Rough figures, taken from calculations and perturbed at random.

Within approximate r²SCAN, the lowest obtained energy ΔE<sub>min</sub> at 4.52 Å defect spacing and charge -1, measured from the closest-pair configuration for the nitrogen-zinc pair (NSi–ZnSi) in diamond cubic Si (Fd-3m, No. 227) comes to about 1.9 eV.
In approximate r²SCAN, the lowest obtained energy ΔE<sub>min</sub> at 5.08 Å defect spacing and charge +4, measured from the closest-pair configuration associated with the germanium-molybdenum pair (GeIn–MoIn) in bixbyite In<sub>2</sub>O<sub>3</sub> is 0.2 eV.
With approximate r²SCAN, the lowest obtained energy ΔE<sub>min</sub> at 4.56 Å defect spacing and charge 0, measured from the closest-pair configuration for Al on Zr's site next to Ta on Zr's site in monoclinic ZrO2 (P21/c) is 0.09 eV.
Modelling the gallium-vacancy pair (GaZr–VO) in m-ZrO<sub>2</sub> with approximate r²SCAN, one finds that the lowest obtained energy ΔE<sub>min</sub> at 4.57 Å defect spacing and charge +1, measured from the closest-pair configuration is about 0.61 eV.
